Output of a DFT surrogate for materials that may not exist

According to ML-r2SCAN, V2Pd3Pt (Pmm2, #25) has an Im ε_inter at ħω = 5 eV of 7.26.
At the ML-r2SCAN level, HfVGe12Mo2 (P4/mmm, #123) shows an Im ε_inter at ħω = 5 eV of 16.0.
According to ML-r2SCAN, MgP6Rh3W2 (C2/m, #12) has an Im ε_inter at ħω = 5 eV of 12.9.
According to ML-r2SCAN, Ni4PdAlAs (P4/mmm) has an Im ε_inter at ħω = 5 eV of 6.52.